Estimated by a model fitted to DFT

Task: estimate the ML-predicted r2SCAN+rVV10 result for Cm InGa₃N₄(010) [wurtzite (11-20)] with a Pnma Nb₂C(100) overlayer (remark: this method failed a lab check: work of separation).
Answer: interfacial work of separation 3.13 J m⁻²

Q: What does ML-predicted r2SCAN+rVV10 give for C2/m CuAl(10-1) on Imm2 SrSi6N8(010) (remark: this method failed a lab check: work of separation)?
A: The interfacial work of separation is 2.3 J m⁻².

Q: What does ML-predicted r2SCAN+rVV10 give for Pnnm Pd2B(101) on Pnma LaBO3(100) (remark: this method failed a lab check: work of separation)?
A: The interfacial work of separation is 0.84 J m⁻².

Q: What does ML-predicted r2SCAN+rVV10 give for P4/nmm PrOI(001) with a R32 Ni₃S₂(10-11) overlayer (remark: this method failed a lab check: work of separation)?
A: The interfacial work of separation is 0.53 J m⁻².

Task: estimate the ML-predicted r2SCAN+rVV10 result for Pnma Cr₃C(011) with a Fm-3m Ca(111) overlayer.
Answer: interfacial work of separation 2.35 J m⁻²

Q: What does ML-predicted r2SCAN+rVV10 give for Pm-3m TmIn₃(100) with a P4₂/mnm IrO₂(110) overlayer?
A: The interfacial work of separation is 3.77 J m⁻².

Task: estimate the ML-predicted r2SCAN+rVV10 result for Fd-3m Si(100) with a Cmc2₁ WP₂(010) overlayer (remark: this method failed a lab check: work of separation).
Answer: interfacial work of separation 1.49 J m⁻²

Q: What does ML-predicted r2SCAN+rVV10 give for P-3m1 HfTe₂(0001) with an I4/mcm Mo₅Si₃(100) overlayer?
A: The interfacial work of separation is 1.06 J m⁻².